Estimates from a network trained on simulations for materials that may not exist.

ML-r²SCAN+rVV10 with HSE06 band edges run on Hf(0001) on BeO(11−20) (wurtzite structure) finished: ΦBn = 4.54 eV
ML-r²SCAN+rVV10 with HSE06 band edges run on NaIn7As6Te2 (P-4m2), In vacancy (remark: further charges may be stable) finished: transition level ε(+/0) measured from the VBM = 0.31 eV
ML-TASK run on Hg3CdTe4 (I-42m) finished: predicted E_gap = 0.37 eV
ML-r²SCAN+rVV10 with HSE06 band edges run on Ti(0001)/ML BiOCl contact (remark: this method failed a lab check) finished: ΦBn = 0.70 eV
ML-DFT (r2SCAN) run on Na2Pd3O4 (Immm), neutral O vacancy, O-rich finished: ΔEf = 2.94 eV
ML-r²SCAN+rVV10 run on AlGaSe2S (P-3m1) finished: hole effective mass mh* = 1.20 m_e
ML-DFT (r2SCAN) run on GaNiBa2N3 (Cmcm) finished: predicted E_gap = 0.35 eV
ML-DFT (r2SCAN) run on amorphous HfO2–Pt3Fe interface (remark: a learned potential made the glass) finished: unrelaxed W_sep = 1.69 J m-2
ML-r²SCAN+rVV10 run on Pt3Sn(111) on a MgAl2O4(001) substrate (remark: this method failed a lab check) finished: ideal work of separation (W_sep) = 0.76 J m-2
ML-DFT (r2SCAN) run on Ag2Hg2SiSeS4 (P1), (1-32) surface, from the bulk band edges finished: ionisation energy = 5.88 eV
ML-r²SCAN+rVV10 run on monoclinic Ir4Si5(001)/anti-K2NiF4-type Ca4Bi2O(001) stack (remark: this method failed a lab check) finished: separation work = 1.31 J m-2
ML-r²SCAN+rVV10 with HSE06 band edges run on Pd(001) on a KBr(110) substrate finished: ΦBn = 2.36 eV
ML-DFT (r2SCAN) run on Th2Ca6Te3SeN4 (P-1) finished: hole effective mass mh* = 0.85 m_e
ML-HSE06 + spin-orbit coupling run on In0.5Al0.125Ga0.375As–AlSb0.625P0.375 heterointerface, pseudomorphic on In0.9375Al0.0625P(110) (remark: this method failed a lab check) finished: VBO (In0.5Al0.125Ga0.375As − AlP0.375Sb0.625) = -0.10 eV
ML-DFT (r2SCAN) run on IrRuCa2Si2 (P3_121) finished: bulk modulus B0 = 89 GPa
ML-DFT (r2SCAN) run on V4Co2Al (Fd-3m), Co and V on each other's sites, charge: 0 finished: site-exchange energy for two neighboring atoms = 0.56 eV